Values estimated by a neural network for real and hypothetical materials (not calculations):

We ran ML-HSE on Se on Tl's site in Rb5TlSe4 [P21/m] (remark: further charges may be stable) and found that its (1+/0) CTL above the VBM is 0.8 eV. We ran ML-r2SCAN with HSE06 band edges on a chlorine dopant on an oxygen site in Mo2O4(P2O7) [Pnma, No. 62] (remark: further charges may be stable) and found that its (1+/0) CTL above the VBM is 2.8 eV. We ran ML-DD-RSH-CAM on an arsenic vacancy in Ge2SiAs3 [C2/m, No. 12] (remark: further charges may be stable) and found that its (1+/0) CTL above the VBM is 0.1 eV. When an aluminum dopant on a beryllium site in ZnBe3Se4 [P-43m, No. 215] is calculated with ML-DD-RSH-CAM (remark: further charges may be stable), the (1+/0) CTL above the VBM is 3.7 eV. We ran ML-HSE on a fluorine dopant on an oxygen site in Sr4Ta2O9 [P6_3/m, No. 176] (remark: further charges may be stable) and found that its (1+/0) CTL above the VBM is 4.8 eV. We ran ML-r2SCAN+rVV10 with HSE06 band edges on hydrogen in an interstitial position in CdTe [P6_422, No. 181] (remark: further charges may be stable) and found that its (1+/0) CTL above the VBM is 0.9 eV. We ran ML-r2SCAN with HSE06 band edges on an indium antisite on the yttrium site in YInO3 [Pnma, No. 62] (remark: further charges may be stable) and found that its (1+/0) CTL above the VBM is 0.5 eV. We ran ML-r2SCAN with HSE06 band edges on a fluorine dopant on an oxygen site in Ca2Al2O5 [Fmmm, No. 69] (remark: further charges may be stable) and found that its (1+/0) CTL above the VBM is 4.9 eV. We ran ML-HSE on an iodine dopant on an oxygen site in Bi6ZnO7(PO4)2 [C2, No. 5] (remark: further charges may be stable) and found that its (1+/0) CTL above the VBM is 3.2 eV. When an oxygen dopant on a nitrogen site in Sr2TaN3 [C2/c, No. 15] is calculated with ML-HSE (remark: further charges may be stable), the (1+/0) CTL above the VBM is 2.9 eV. When an iodine dopant on a fluorine site in RaCa3Ge4F24 [R-3, No. 148] is calculated with ML-r2SCAN with HSE06 band edges (remark: further charges may be stable), the (1+/0) CTL above the VBM is 2.9 eV. When hydrogen in an interstitial position in HfO2 [P2_1/c, No. 14] is calculated with ML-HSE (remark: further charges may be stable), the (1+/0) CTL above the VBM is 4.3 eV. When a nickel dopant on a germanium site in SnGeO4 [I4_1md, No. 109] is calculated with ML-HSE (remark: further charges may be stable), the (1+/0) CTL above the VBM is 0.0 eV. When interstitial Li in Mg2VN3 [Cmc21] is calculated with ML-r2SCAN with HSE06 band edges (remark: further charges may be stable), the (1+/0) CTL above the VBM is 2.6 eV. When a tin dopant on a cadmium site in CdMgSe2 [Cm, No. 8] is calculated with ML-r2SCAN+rVV10 with HSE06 band edges (remark: further charges may be stable), the (1+/0) CTL above the VBM is 1.6 eV. When a sulfur dopant on a fluorine site in SrBrF [P4/nmm, No. 129] is calculated with ML-r2SCAN with HSE06 band edges (remark: further charges may be stable), the (1+/0) CTL above the VBM is 2.1 eV. We ran ML-HSE on an iron dopant on a zinc site in Cd4ZnTe5 [R3m, No. 160] (remark: further charges may be stable) and found that its (1+/0) CTL above the VBM is 0.0 eV. When a chlorine dopant on an oxygen site in BaMoO4 [I4_1/a, No. 88] is calculated with ML-r2SCAN with HSE06 band edges (remark: further charges may be stable), the (1+/0) CTL above the VBM is 3.7 eV. When hydrogen in an interstitial position in Li2GaGe2BS8 [I-4, No. 82] is calculated with ML-r2SCAN+rVV10 with HSE06 band edges (remark: further charges may be stable), the (1+/0) CTL above the VBM is 2.2 eV. We ran ML-r2SCAN+rVV10 with HSE06 band edges on Cl on Se's site in La10Se19 [P42/n] (remark: further charges may be stable) and found that its (1+/0) CTL above the VBM is 1.0 eV. When a carbon dopant on an oxygen site in Nd2CuSbO7 [Imma, No. 74] is calculated with ML-r2SCAN with HSE06 band edges (remark: further charges may be stable; 4f levels left out), the (1+/0) CTL above the VBM is 1.7 eV. When a lanthanum dopant on a calcium site in Sr2CaBN3 [P4/mmm, No. 123] is calculated with ML-r2SCAN with HSE06 band edges (remark: further charges may be stable), the (1+/0) CTL above the VBM is 1.7 eV. We ran ML-HSE on a titanium dopant on an yttrium site in Y2Si2O7 [P2_1/c, No. 14] (remark: further charges may be stable) and found that its (1+/0) CTL above the VBM is 3.1 eV. We ran ML-DD-RSH-CAM on a tellurium vacancy in HoGeTe3 [R-3, No. 148] (remark: further charges may be stable; 4f levels left out) and found that its (1+/0) CTL above the VBM is 0.4 eV. When a cobalt dopant on a gallium site in In3GaO6 [Ia-3, No. 206] is calculated with ML-HSE (remark: further charges may be stable), the (1+/0) CTL above the VBM is 0.7 eV. We ran ML-r2SCAN with HSE06 band edges on a samarium dopant on a gallium site in Ga2O3 [R-3c, No. 167] (remark: further charges may be stable; 4f levels left out) and found that its (1+/0) CTL above the VBM is 0.8 eV. We ran ML-r2SCAN+rVV10 with HSE06 band edges on hydrogen in an interstitial position in TaI2Cl2 [Immm, No. 71] (remark: further charges may be stable) and found that its (1+/0) CTL above the VBM is 1.1 eV. When O vacancy in CoIn2GaO6 [Amm2] is calculated with ML-r2SCAN with HSE06 band edges (remark: further charges may be stable), the (1+/0) CTL above the VBM is 2.5 eV. When a carbon dopant on an oxygen site in La3Mo4O16F [P-1, No. 2] is calculated with ML-HSE (remark: further charges may be stable), the (1+/0) CTL above the VBM is 3.5 eV. When interstitial Se in La2W2Se9 [P-1] is calculated with ML-r2SCAN with HSE06 band edges (remark: further charges may be stable), the (1+/0) CTL above the VBM is 0.3 eV. When a nitrogen antisite on the manganese site in Y4MnN5 [C2/m, No. 12] is calculated with ML-r2SCAN with HSE06 band edges (remark: further charges may be stable), the (1+/0) CTL above the VBM is 0.7 eV. We ran ML-r2SCAN with HSE06 band edges on V on Mg's site in MgV2O6 [C2/m] (remark: further charges may be stable) and found that its (1+/0) CTL above the VBM is 3.1 eV.